# Approximate values from a learned model for real and hypothetical materials

With ML-r2SCAN with spin–orbit coupling, we obtain for AlCs2F6K (P3m1) a conduction spin splitting of 0 meV.
Calculations on CsYSeS (R3m) with ML-r2SCAN with spin–orbit coupling yield a conduction spin splitting of 0 meV.
Calculations on C15H17V3O4 (P-1) with ML-r2SCAN with spin–orbit coupling yield a conduction spin splitting of 0 meV.
Calculations on Cl6F7MoO3Te2V (Pm) with ML-r2SCAN with spin–orbit coupling yield a conduction spin splitting of 2 meV.
Calculations on Rb4Cu2GaAs (Amm2) with ML-r2SCAN with spin–orbit coupling yield a conduction spin splitting of 0 meV.
Calculations on CaMg3N4Zr (I41/a) with ML-r2SCAN with spin–orbit coupling yield a conduction spin splitting of 0 meV.
Calculations on SnGe2MoSe6 (C2/m) with ML-r2SCAN with spin–orbit coupling yield a conduction spin splitting of 0 meV.
With ML-r2SCAN with spin–orbit coupling, we obtain for AgBBaO3 (C2/m) a conduction spin splitting of 0 meV.
With ML-r2SCAN with spin–orbit coupling, we obtain for InSb3Se6 (P21/m) a conduction spin splitting of 0 meV.
With ML-r2SCAN with spin–orbit coupling, we obtain for Rb5PO5 (Pbcm) a conduction spin splitting of 0 meV.
Calculations on C12H8N6O2S (C2/c) with ML-r2SCAN with spin–orbit coupling yield a conduction spin splitting of 0 meV.
With ML-r2SCAN with spin–orbit coupling, we obtain for HSY (P-6m2) a conduction spin splitting of 0 meV.
With ML-r2SCAN with spin–orbit coupling, we obtain for As3Be3ClLi4O12 (P21/c) a conduction spin splitting of 0 meV.
Calculations on Rb3InO3 (P21/m) with ML-r2SCAN with spin–orbit coupling yield a conduction spin splitting of 0 meV.
With ML-r2SCAN with spin–orbit coupling, we obtain for Ba6CdNi2O18W3 (P-3m1) a conduction spin splitting of 0 meV.
Calculations on B18H10N2SSe (Pmn21) with ML-r2SCAN with spin–orbit coupling yield a conduction spin splitting of 0 meV.
With ML-r2SCAN with spin–orbit coupling, we obtain for C18H14Cl2O2Se2 (P21/c) a conduction spin splitting of 0 meV.
With ML-r2SCAN with spin–orbit coupling, we obtain for AgSc5Te8 (F-43m) a conduction spin splitting of 0 meV.
With ML-r2SCAN with spin–orbit coupling, we obtain for BaSi4P3H10O7 (I222) a conduction spin splitting of 0 meV.
With ML-r2SCAN with spin–orbit coupling, we obtain for O11ScSr2V3 (P21/c) a conduction spin splitting of 0 meV.
With ML-r2SCAN with spin–orbit coupling, we obtain for Cs4K8Np3O36Pa6V3 (P-1) a conduction spin splitting of 0 meV.
Calculations on GeIrPo (P21/c) with ML-r2SCAN with spin–orbit coupling yield a conduction spin splitting of 0 meV.
Calculations on Ba8SiTe2As2PN5 (Cmcm) with ML-r2SCAN with spin–orbit coupling yield a conduction spin splitting of 0 meV.
With ML-r2SCAN with spin–orbit coupling, we obtain for ClLiO6Pt (P-31c) a conduction spin splitting of 0 meV.
With ML-r2SCAN with spin–orbit coupling, we obtain for HgS2 (I4/mcm) a conduction spin splitting of 0 meV.
Calculations on TaHTe2 (R3m) with ML-r2SCAN with spin–orbit coupling yield a conduction spin splitting of 93 meV.
With ML-r2SCAN with spin–orbit coupling, we obtain for C2H8Li2N8Se8 (C2/c) a conduction spin splitting of 0 meV.
With ML-r2SCAN with spin–orbit coupling, we obtain for Br6CdCs2Cu2 (C2/m) a conduction spin splitting of 0 meV.
With ML-r2SCAN with spin–orbit coupling, we obtain for K3SnPtSe7 (P-1) a conduction spin splitting of 0 meV.
With ML-r2SCAN with spin–orbit coupling, we obtain for AlInTe3 (Cmc21) a conduction spin splitting of 16 meV.
Calculations on AuCs4H3I2Rb2 (I4/mmm) with ML-r2SCAN with spin–orbit coupling yield a conduction spin splitting of 0 meV.
Calculations on AsLiMg (P4/nmm) with ML-r2SCAN with spin–orbit coupling yield a conduction spin splitting of 0 meV.